Within ML-r2SCAN, CuTe in contact with AlSb(110) is found to have an interface energy E<sub>int</sub> of 0.31 J/m2.
Within ML-r2SCAN, Ca5Si3 on AlSb(110) is found to have an interface energy E<sub>int</sub> of -0.35 J/m2.
RhO2 on ZnS(110) was studied in ML-r2SCAN, where its interface energy E<sub>int</sub> equals -0.21 J/m2.
Within ML-r2SCAN, OsO2 on α-Ga2O3(0001) is found to have an interface energy E<sub>int</sub> of 0.84 J/m2.
Sc in contact with ZnO(0001) was studied in ML-r2SCAN, where its interface energy E<sub>int</sub> equals -7.10 J/m2.
NiSi2 on ZnSe(110) was studied in ML-r2SCAN, where its interface energy E<sub>int</sub> equals 1.12 J/m2.
Within ML-r2SCAN, WN in contact with BeTe(110) is found to have an interface energy E<sub>int</sub> of -0.93 J/m2.
LaSi in contact with AlGaN<sub>2</sub>(0001) was studied in ML-r2SCAN, where its interface energy E<sub>int</sub> equals 0.65 J/m2.
Within ML-r2SCAN, ZrC on BAs(001) is found to have an interface energy E<sub>int</sub> of 0.66 J/m2.
PtSi on ZnTe(001) was studied in ML-r2SCAN, where its interface energy E<sub>int</sub> equals 0.83 J/m2.
Ti<sub>2</sub>Cu<sub>3</sub> in contact with GaP(001) was studied in ML-r2SCAN, where its interface energy E<sub>int</sub> equals -0.54 J/m2.
Within ML-r2SCAN, HfC in contact with AlP(110) is found to have an interface energy E<sub>int</sub> of 1.09 J/m2.
Within ML-r2SCAN, Co in contact with AlGaN<sub>2</sub>(0001) is found to have an interface energy E<sub>int</sub> of 2.74 J/m2.
Within ML-r2SCAN, Pd in contact with H-terminated diamond(111) is found to have an interface energy E<sub>int</sub> of 0.48 J/m2.
YRh<sub>5</sub> in contact with c-BN(001) was studied in ML-r2SCAN, where its interface energy E<sub>int</sub> equals 2.95 J/m2.
Sm in contact with InGaP<sub>2</sub>(110) was studied in ML-r2SCAN, where its interface energy E<sub>int</sub> equals -3.41 J/m2.